Surrogate-model predictions

According to ML-r²SCAN+rVV10, Ca (100) on top of AlB₂ (0001) has a work of separation of 2.62 J m-2.

At the ML-r²SCAN+rVV10 level, BaS (100) on top of AgTaF₆ (001) shows a work of separation of 0.9 J m-2.

At the ML-r²SCAN+rVV10 level, RuAl(110) on NbC(001) (rock salt structure) (remark: this method has passed no lab check, and failed one on pairs that react) shows a work of separation of 2.98 J m-2.

At the ML-r²SCAN+rVV10 level, Pm-3m TmTl(111) on R-3c Ga2O3(10-11) (remark: this method failed a lab check: work of separation) shows a work of separation of 3.11 J m-2.

At the ML-r²SCAN+rVV10 level, YMg (100) on top of HfIr₃ (100) shows a work of separation of 4.88 J m-2.

According to ML-r²SCAN+rVV10, VRh₃ (100) on top of Be₂C (111) (remark: this method failed a lab check: work of separation) has a work of separation of 2.99 J m-2.

At the ML-r²SCAN+rVV10 level, LaSe (100) on top of ScSi (010) shows a work of separation of 0.97 J m-2.

According to ML-r²SCAN+rVV10, NbGe₂ (0001) on top of TmIn₃ (111) has a work of separation of 2.15 J m-2.

According to ML-r²SCAN+rVV10, P6/mmm NbAu2(10-11) on Pm-3m SrMg(100) has a work of separation of 2.64 J m-2.

At the ML-r²SCAN+rVV10 level, ZrC (100) on top of Hf₂Te (001) shows a work of separation of 1.31 J m-2.

According to ML-r²SCAN+rVV10, Rb₂Te (111) on top of ScVO₄ (100) has a work of separation of 0.28 J m-2.

According to ML-r²SCAN+rVV10, Im-3m Ta(110) on P43212 Y2Ge2O7(001) (remark: this method failed a lab check: work of separation) has a work of separation of 2.36 J m-2.